Formula, Space group, System, Theory, Remark, Result
K0.5Na0.5Ta0.5Nb0.5O3/K0.5Na0.5Ta0.25Nb0.75O3 on GdScO3(001), -, -, an ML model of a dielectric-dependent hybrid + SOC, this method failed a lab check, hole barrier from K0.5Na0.5Ta0.5Nb0.5O3 into K0.5Na0.5Ta0.25Nb0.75O3 -0.04 eV
BaMg2N2, P-3m1, "(01-13) surface, from the bulk band edges", ML-HSE06, -, IP 2.89 eV
TiO2(101) (I4_1/amd) with a LiBr(110) (Fm-3m) overlayer, -, -, ML-r2SCAN+rVV10 with HSE06 band edges, -, hole barrier from LiBr into TiO2 1.40 eV
HoAgSe2, P4_12_12, -, ML-r²SCAN, 4f levels left out, estimated electronic band gap 1.71 eV
Pb2ZrTiO6(110) (I4mm) [perovskite (100)] with a ScN(100) (Fm-3m) overlayer, -, -, ML-r2SCAN+rVV10 with HSE06 band edges, -, hole barrier from ScN into Pb2ZrTiO6 1.38 eV
Au3Sb, P6_3/mmc, (10-10) surface, ML-r2SCAN+rVV10, -, workfunction 4.82 eV
"a-Ti-Ta-Sr-Zr-O-N (cation ratio Ti:Ta:Sr:Zr = 35:29:25:11, N/(N+O) = 0.5)", -, -, ML-r2SCAN+rVV10, a learned potential made the glass, E 108 GPa
Ca2ZrOs2, I4/mmm, -, ML-r²SCAN, -, ħω_p 2.91 eV
C8H4ClN2OTl, P21/c, -, ML-r2SCAN+rVV10, -, estimated electronic band gap 2.41 eV
BaZnS2, Pnma, -, ML-HSE06, -, high-frequency dielectric constant ε_∞ 5.04
MoIrPt7, Fmm2, -, ML-r²SCAN, -, formation energy -0.14 eV/atom
Sb2XeF14, P-1, -, ML-r2SCAN+rVV10, -, formation energy -1.97 eV/atom
PdGa, Pm-3m, "gallium–palladium anti-site defect pair, charge: 0", ML-r²SCAN, -, ΔE for site exchange of a nearby atom pair 1.42 eV
interface of GaSb with AlGaSb (Al fraction 0.4375) on a (001) InAs substrate, -, -, ML-HSE06 + SOC, this method failed a lab check, electron barrier from GaSb into Al0.4375Ga0.5625Sb 0.33 eV
amorphous Si57In16Ag4Se23, -, -, ML-r2SCAN with HSE06's shift, a learned potential made the glass; this method failed a lab check, estimated Tauc gap 0.82 eV
Cs2CoTe2, Ibam, -, ML-r2SCAN+rVV10, without LO-TO splitting, ω_max(Γ) 196 cm⁻¹